About these data: all values are estimated by a machine-learned model of the named method and are neither calculated nor measured. Some random noise has been added.

Surrogate r2SCAN+rVV10 puts the relaxed work of separation (cost per unit area of detaching the film, with the impurity on the more favourable face) for Co(0001) on molybdenum disilicide-type WSi2(001) with 13.0 atoms/nm² of C between them (remark: this method has passed no lab check, and failed one on pairs that react) at 2.1 J/m².
The surrogate HSE06 value of the neutral-pair binding energy for the nearest-neighbour configuration of Pt at an interstitial site and the Ta-on-Mo substitution in MoS2 (P63/mmc) is 1.65 eV.
For a layer of Ta(110) on a substrate of ZrN(001) (rock salt structure) with 0.79 ML of N sandwiched between them (remark: not checked against measurements), the relaxed work of separation at the surrogate r2SCAN level of theory is 1.82 J/m².
The binding energy (neutral pair relative to its separate neutral parts, positive if bound) that surrogate HSE06 assigns to the Cd-on-Hf substitution with Ru on the Hf sublattice as its nearest neighbour in HfO2 (Pca21) is 1.0 eV.
The segregation energy (energy change on moving the dopant from inside the semiconductor to its most stable interface site) obtained with surrogate r2SCAN for the Hf3Si2 (U3Si2 type)/Si(001) heterointerface hosting interstitial Cl (remark: an idealized interface) is about -2.81 eV.
Q: What is the surrogate HSE06 pair dissociation energy (energy needed to split the neutral pair into isolated neutral defects) for O occupying one Ge site and one O atom in an interstitial position side by side in germanium? A: 1.79 eV.
Property: binding energy (neutral pair relative to its separate neutral parts, positive if bound); system: interstitial C and the Ti interstitial side by side in silicon; surrogate HSE06 value: 1.3 eV.
The value we adopt for the surrogate r2SCAN interfacial work of separation of the Rh(111)/LiF(110) (rock salt structure) boundary decorated with 9.0 O atoms per square nanometre (remark: not checked against measurements) is 0.12 J/m².
Within the surrogate HSE06 approximation, the neutral binding energy (referenced to the two isolated neutral defects, positive if pairing is favoured) for C occupying one Si site and Sb on the O sublattice in adjacent positions in the HfSiO4 (I41/amd) lattice takes the value 2.4 eV.
For the neutral-state binding energy of the Si-on-W substitution immediately neighbouring the Cu adatom in monolayer WS2, surrogate HSE06 yields 2.2 eV.
If surrogate r2SCAN+rVV10 is used for Rh(111) on corundum-type In2O3(0001) with 1/3 ML of Cl between them (remark: this method failed a lab check: a work of adhesion's change between two substrates), the resulting relaxed separation work is 0.37 J/m².
In surrogate r2SCAN, the best-site segregation energy associated with the RhSi/Si(001) interface with an extra Ni atom between lattice sites (remark: an idealized interface) is -2.12 eV.
Surrogate HSE06 predicts the binding energy for diamond with substitutional Se sitting right next to one Ni atom in an interstitial position (remark: all defects neutral) to be 1.8 eV.
The entry for a single S interstitial at the plane of contact between TiNiGa (relaxed from COD 1522447) and Ge(110) (remark: an idealized interface) records the surrogate r2SCAN segregation energy per dopant atom as about -2.84 eV.
Estimated bulk-to-interface transfer energy (dopant energy at the best interface site minus that in the semiconductor) for one Mo atom in an interstitial position at the interface of Si(110) with an overlayer of Ni3Ge (remark: an idealized interface) (surrogate r2SCAN): -2.2 eV.
The surrogate HSE06 prediction for the incremental interstitial binding energy of the complex formed when Ta at an interstitial site joins a vacancy with two Al on neighbouring lattice sites in Ge (remark: all defects neutral) is 2.4 eV.
